# Neural-network predictions for known or invented materials

[ML-DFT-r2SCAN] CaAlBO4 [P21], (10-1) surface: E_vac − E_VBM = 6.20 eV
[ML-DFT-r2SCAN] (010)-oriented Li₂CaH₄ surface [Pbam]: E_vac − E_VBM = 5.46 eV
[ML-r²SCAN+U] (010)-oriented ZnMoO₄ surface [P2/c]: E_vac − E_VBM = 7.45 eV
[ML-DFT-r2SCAN] (010)-oriented La₂Ti₂O₇ surface [P2₁/c]: E_vac − E_VBM = 6.59 eV
[ML-r²SCAN+U] (111)-oriented Na₄CoAuO₅ surface [Cmcm]: E_vac − E_VBM = 4.12 eV
[ML-DFT-r2SCAN] (101)-oriented Sr₂LaAlO₅ surface [I4/mcm]: E_vac − E_VBM = 4.90 eV
[ML-r²SCAN+rVV10] (101)-oriented CsSn₄LaSe₆ surface [I4₁/amd]: E_vac − E_VBM = 4.24 eV
[ML-DFT-r2SCAN] (101)-oriented FrNa₂BS₃ surface [Pmmn]: E_vac − E_VBM = 4.21 eV
[ML-r²SCAN+rVV10] (110)-oriented AuSe₂O₅ surface [C2/c]: E_vac − E_VBM = 5.86 eV
[ML-DFT-r2SCAN] (111)-oriented ZrO₂ surface [Fm3̄m]: E_vac − E_VBM = 7.13 eV
[ML-DFT-r2SCAN] CdBeTeS [R3m], (11-20) surface: E_vac − E_VBM = 5.47 eV
[ML-DFT-r2SCAN] LaYPo3 [P21/m], (10-3) surface: E_vac − E_VBM = 4.99 eV